Estimates, from a fitted model

For each compound: ML-estimated enthalpy of formation from the elements [eV per atom]; ML-estimated melting temperature [K]; ML-estimated volume per atom [Å³]; ML-estimated total thermal conductivity [W/(m K)]; ML-estimated Young's modulus [gigapascals]
FeNiZr2, -0.33, 1395, 16.69, 14.3, 120
K2SnI6, -1.0, 668, 41.7, 0.480, 12
Au2Eu4S9, -1.5, 1405, 22.2, 1.59, 65
CsYF4, -4.0, 1190, 18.49, 1.89, 50
TeS2, 0.00, 567, 26.2, 1.79, 30
CeN16P9, -0.63, 1615, 11.37, 14.2, 220
Mn2ZrO4, -2.8, 1885, 12.04, 3.28, 150
O12PrVW3Zn2, -2.4, 1552, 12.02, 2.45, 160
AuLi3Se2, -1.0, 1113, 18.93, 1.67, 45
C2Dy2O7 (Fd-3m, no. 227), -2.8, 1526, 11.40, 1.97, 150
C4GeHg2I6S2, 0.12, 527, 31.4, 0.83, 14
CdAg4Te3, -0.22, 1051, 25.3, 0.276, 34
Ba10O31W7, -2.9, 1561, 14.76, 2.01, 69
Br4HoLi, -2.0, 879, 28.9, 0.75, 24
Ga4La5Pt6Ru3Tb3, -0.9, 1553, 21.3, 9.0, 100
NbAg2, 0.13, 1426, 16.94, 47.4, 150
Rh3Y, -0.52, 1868, 16.57, 24.4, 170
Gd2Mn17, -0.07, 1519, 14.49, 5.6, 150
AsLa2, -1.2, 1971, 29.3, 5.2, 90
Cl6K2LaNa, -2.4, 924, 30.0, 0.95, 24
Pb0.25Ba0.75F2, -3.7, 1418, 18.63, 1.41, 66
Br3ErH4O11, -0.74, 572, 12.97, 1.19, 39
N4WZn3, -0.37, 1700, 12.40, 10.8, 170
Cd2O5Tm2, -2.8, 1950, 13.89, 3.10, 130
AsClNiSr, -1.4, 1219, 21.8, 5.00, 61
Ga10H3N11Sr12, -0.75, 1241, 18.01, 3.82, 100
BrPrTe, -1.9, 1410, 31.9, 0.97, 51
C3Fe4O9, -1.5, 1294, 10.15, 4.29, 110
KMnTe4, -0.52, 864, 34.2, 0.85, 23
Ba3O9PtTi2, -2.9, 1835, 13.51, 1.88, 160
Al8Se, -0.18, 1047, 18.10, 42.3, 100
AuHf, -0.59, 2119, 19.07, 36.9, 190